These calculated values have been blurred a little, so none is exact

zinc-blende InP (F-43m), Se atom occupying a P site paired with interstitial H | approximate HSE06 | binding energy (positive if they attract) (between neutral defects) 0.82 eV
α-quartz SiO2 (P3221), single Na interstitial adjacent to one Mg atom in place of a host Si atom | approximate HSE06 (remark: the host may rearrange around Mg_Si–Na_i(-3); Mg_Si–Na_i(-3) may not be converged; at or just beyond a band edge in HSE06) | -1/-3 thermodynamic level below the CBM -0.76 eV
sapphire (Al2O3), V_O defect in the first coordination shell of the Si_Al substitutional defect | approximate HSE06 (remark: Si_Al–v_O can rearrange into a lower defect) | ε(-1/-2) referenced to the valence band edge 6.67 eV
o-HfO2 (Pca21), N_O-Ta_Hf pair | approximate HSE06 (remark: some electrons of N_O–Ta_Hf(-3) may be the host's own) | transition level above valence band (-1/-3) 5.4 eV